Estimates, from a fitted model

# ML-estimated Debye temperature [kelvin]; ML-estimated rigidity [GPa]
Fe4Ga12Te is 343 59
RbTe2 is 133 8.6
ZrBiAu is 191 37.0
Sr2P3Pt3 is 242 36.1
BaBi2Pt is 163 21.9
NaVHgO4 is 279 24.5
Hf2CuSi4 is 432 93
PrEr2 is 170 21.7